| compound | symmetry | functional | remark | top zone-centre optical mode [cm-1] |
|---|---|---|---|---|
| Ba$_2$HfS$_2$O$_2$ | I2$_1$2$_1$2$_1$, orthorhombic | ML-r2SCAN meta-GGA | without LO-TO splitting | 586 |